Rough figures, taken from calculations and perturbed at random.

Note that the approximate DFT-HSE06 interstitial site energy at the interface, referenced to the main interface site for O_i at the Si/Si₀.₇₅Ge₀.₂₅(001) heterointerface (1.66×10¹⁴ per cm²) (remark: the alloy is an ordered stand-in; a nearly equal site gives another shift) is about -0.03 eV.
In this work, the (+5/+4) level relative to the valence band maximum for N_O-Ti_Zr in monoclinic ZrO₂ (P2₁/c, No. 14) (remark: N_O–Ti_Zr(+5) may not be converged) at the approximate DFT-r2SCAN level is 0.45 eV.
The table lists the approximate DFT-HSE06 3D migration barrier for Moᵢ migration in ZnTe (charge state 0) (remark: The search reached its limit of time before it had tried every likely hop, so a lower path is likelier than usual; At the highest saddle the closed shell isn't the lowest electronic state; If the spin changes on the way, to 4 unpaired electrons, the barrier in r2SCAN could be as low as 0.58 eV; If the spin changes on the way, to 4 unpaired electrons, the barrier in HSE06 could be as low as 0.59 eV; If the spin changes on the way, to 2 unpaired electrons, the barrier in r2SCAN in the smaller cell could be as low as 1.16 eV) as about 1.90 eV.
The table lists the approximate r2SCAN with HSE06 band edges hole Schottky barrier for the C₄₉-TiSi₂/Si(110) metal-semiconductor junction, with interfacial La (remark: this method failed its lab check) as about 0.52 eV.
Based on approximate DFT-HSE06, the E_seg (relative to bulk GaAs) for the Li interstitial at the interface between GaAs and the Ge(110) substrate (1.46×10¹⁴ per cm²) is estimated at about -0.08 eV.
